Estimates, from a fitted model

ML-estimated shear modulus [gigapascals]
terbium aluminum carbide Tb₄AlC₃ 56
titanium nitride TiN₂ (P6/mmm) 190
Mn2MoO7 42.3
InB₆PS₁₃ 13.0
sodium calcium antimonide NaCaSb 22.6
EuSeClO₃ 25.3
lanthanum neodymium gallium oxide La₀.₅Nd₀.₅GaO₃ 80
Al₃.₈₉C₂.₈N₀.₂ (R3̄m) 107